Q: What does ML-r2SCAN+U give for rubidium trifluorozincate in P6_3/mmc, No. 194 (at T = 300 K)?
A: The isochoric heat capacity per unit volume is 2.59 MJ/(m³ K).

Q: What does ML-r2SCAN give for CsAlGeO4 in Pna21 (at 300 K)?
A: The isochoric heat capacity per unit volume is 1.77 MJ/(m³ K).

Task: estimate the ML-r2SCAN result for terbium(III) phosphate in P4/nbm, No. 125 (at T = 300 K).
Answer: isochoric heat capacity per unit volume 2.43 MJ/(m³ K)

Task: estimate the ML-r2SCAN result for TlPd2F5 in Imma, No. 74 (at T = 300 K).
Answer: isochoric heat capacity per unit volume 2.27 MJ/(m³ K)

Q: What does ML-r2SCAN give for Cd2ZnPuO6 in R3, No. 146 (at T = 300 K)?
A: The isochoric heat capacity per unit volume is 2.69 MJ/(m³ K).

Q: What does ML-r2SCAN give for GdTeF in P6_3/mmc, No. 194 (at T = 300 K)?
A: The isochoric heat capacity per unit volume is 1.73 MJ/(m³ K).

Q: What does ML-r2SCAN+rVV10 give for InPaS4 in I222, No. 23 (at T = 300 K)?
A: The isochoric heat capacity per unit volume is 1.55 MJ/(m³ K).

Q: What does ML-r2SCAN+rVV10 give for BeSnAs2 in P-4m2, No. 115 (at T = 300 K)?
A: The isochoric heat capacity per unit volume is 1.64 MJ/(m³ K).

Q: What does ML-r2SCAN give for AgBiAl4S8 in R3m, No. 160 (at T = 300 K)?
A: The isochoric heat capacity per unit volume is 1.84 MJ/(m³ K).

Task: estimate the ML-r2SCAN result for Li2CeSe3 in C2/m, No. 12 (at T = 300 K).
Answer: isochoric heat capacity per unit volume 1.71 MJ/(m³ K)

Q: What does ML-r2SCAN give for La3Nb3In2I6O30 in C2/c, No. 15 (at T = 300 K)?
A: The isochoric heat capacity per unit volume is 2.23 MJ/(m³ K).

Q: What does ML-r2SCAN+rVV10 give for HgMnTe in P3m1, No. 156 (at T = 300 K)?
A: The isochoric heat capacity per unit volume is 1.47 MJ/(m³ K).

Q: What does ML-r2SCAN give for double perovskite Sr2InTaO6 (at T = 300 K)?
A: The isochoric heat capacity per unit volume is 2.50 MJ/(m³ K).

Task: estimate the ML-r2SCAN result for lutetium tungstate in Pba2, No. 32 (at T = 300 K).
Answer: isochoric heat capacity per unit volume 1.84 MJ/(m³ K)

Task: estimate the ML-r2SCAN result for Ra2Ta2O7 in Cmc2_1, No. 36 (at T = 300 K).
Answer: isochoric heat capacity per unit volume 2.19 MJ/(m³ K)

Task: estimate the ML-r2SCAN result for AuLa3O6 in P-1, No. 2 (at T = 300 K).
Answer: isochoric heat capacity per unit volume 2.21 MJ/(m³ K)

Q: What does ML-r2SCAN give for Li3Y3Sc2Ag2Se10 in P-3m1, No. 164 (at T = 300 K)?
A: The isochoric heat capacity per unit volume is 1.74 MJ/(m³ K).

Task: estimate the ML-r2SCAN result for Ba2GdSbO6 in P2_1/c, No. 14 (at T = 300 K).
Answer: isochoric heat capacity per unit volume 2.23 MJ/(m³ K)

Task: estimate the ML-r2SCAN+U result for Fe3Al7O13Cl in R3c, No. 161 (at T = 300 K).
Answer: isochoric heat capacity per unit volume 2.73 MJ/(m³ K)

Q: What does ML-r2SCAN give for CaSnV2O8 in C2/c, No. 15 (at T = 300 K)?
A: The isochoric heat capacity per unit volume is 2.21 MJ/(m³ K).

Task: estimate the ML-r2SCAN result for BaNbF7 in P2_1/m, No. 11 (at T = 300 K).
Answer: isochoric heat capacity per unit volume 2.41 MJ/(m³ K)

Q: What does ML-r2SCAN+rVV10 give for P2SeO3F9 in P-1, No. 2 (at T = 300 K)?
A: The isochoric heat capacity per unit volume is 2.24 MJ/(m³ K).

Task: estimate the ML-r2SCAN+rVV10 result for CaHgTe2 in R-3m, No. 166 (at T = 300 K).
Answer: isochoric heat capacity per unit volume 1.13 MJ/(m³ K)

Q: What does ML-r2SCAN+rVV10 give for Ag3NbTe4 in P-43m (at 300 K)?
A: The isochoric heat capacity per unit volume is 1.23 MJ/(m³ K).